formula; symmetry; theory; electron effective mass [m_e]
K2HgSiTe4; I-42m; ML-r2SCAN+rVV10; 0.31